compound & space group & system & theory & remark & result \\
\hline
non-crystalline Al0.57Zr0.29B0.14Ox & - & - & ML-r2SCAN+rVV10 & a learned potential made the glass & tensile modulus 135 GPa \\
MgB4O7 & Pmn21, orthorhombic & neutral O vacancy defect (Vac_{O}), O-rich conditions & ML-DFT-r2SCAN & - & formation enthalpy 6.6 eV \\
TiTaGe2Sb2(101) surface & P4mm, tetragonal & - & ML-DFT-r2SCAN & - & γ_surf 1.3 J m-2 \\
Cr3Ga/zinc selenide (110) interface & - & - & ML-r2SCAN with HSE06 band edges & this method failed a lab check & electron Schottky barrier 0.8 eV \\
amorphous Fe55Zr32Nb13 oxide & - & - & ML-r2SCAN+rVV10 & a learned potential made the glass & ρ 5.2 g/cm³ \\
NiPbAu2 & Pm-3m, cubic & neutral Au vacancy defect (Vac_{Au}), Au-rich conditions & ML-DFT-r2SCAN & - & formation enthalpy 0.1 eV \\
1L-TiS3 contacted by tantalum diselenide & - & - & ML-r2SCAN+rVV10 & - & unrelaxed work of adhesion 0.3 J m-2 \\
Cs3KLi5PS7 & I-42m & Li on P's site & ML-DFT-HSE06 & further charges may be stable & (−/0) charge transition level above the VBM 1.2 eV \\
La3Pd(0001) surface & P63/mmc, hexagonal & - & ML-DFT-r2SCAN & - & γ_surf 0.8 J m-2 \\
NdZn3Cd3P9 & P-4m2, tetragonal & - & ML-DFT-HSE06 & 4f levels left out & predicted energy band gap 1.1 eV \\
PbBi3 & Im-3m, cubic & - & ML-r2SCAN+rVV10, from the Fermi surface & - & ⟨ω_p⟩ 8.2 eV \\
SiYO(PO4) & Pna21, orthorhombic & (010) surface plane & ML-DFT-r2SCAN & - & ionization potential (IP) 6.6 eV \\
bilayer TaV2I2 & - & - & ML-r2SCAN+rVV10 & this method failed a lab check & work of separation 0.31 J m-2 \\
GeAl3Te4 & P63mc, hexagonal & - & ML-HSE06, on the structure from HSEsol & - & electronic contribution to the relative permittivity at the HSE06 level 7.5 \\
non-crystalline Ge–Si–Te–Se (6 at.% Ge, 12 at.% Si, 39 at.% Te and 43 at.% Se) & - & - & ML-DFT-HSE06 & a learned potential made the glass & predicted electronic gap not counting tail states 1.8 eV \\
amorphous Au91Al9 oxide & - & - & ML-r2SCAN with HSE06's shift & a learned potential made the glass; this method failed a lab check & predicted Tauc optical gap 3.1 eV \\
MgZrN2 & R-3m, rhombohedral & Zr-site Ni (Ni_{Zr}) & ML-DFT-HSE06 & further charges may be stable & (−/0) charge transition level above the VBM 0.5 eV \\
hexagonal cadmium sulfide (10-10)/Si3Ge (112) [diamond structure (110)] heterostructure & - & - & ML-r2SCAN+rVV10 with HSE06 band edges & - & valence-band edge of CdS above that of Si3Ge -1.5 eV \\
La2Pd4AgAs3 & P-4m2, tetragonal & - & ML-DFT-r2SCAN & - & E_f -0.9 eV atom⁻¹ \\
Sn2Ge(02-1) surface & P-1, triclinic & - & ML-BEEF-vdW, on RPBE's structures & - & energy of adsorption E_ad of hydrogen at the BEEF-vdW level 0.0 eV \\
Ta12Cu2Rh4C3(100) surface & Fd-3m, cubic & - & an ML model of the study of adsorption in HSE06+D4 (starting from r2SCAN+rVV10's structures) & - & H adsorption energy (HSE06+D4) -1.2 eV \\
MgRh2O6 & P-31m, trigonal & - & ML-DFT-r2SCAN & - & G-modulus 60 GPa \\
NbSeCl3 & P2/c & - & ML-r2SCAN and r2SCAN+rVV10 & - & electronic dielectric constant 4.7 \\
PrMg (100)/sodium nitrate (10-14) & - & - & ML-r2SCAN+rVV10 with HSE06 band edges & this method failed a lab check; 4f levels left out & electron Schottky barrier 0.7 eV \\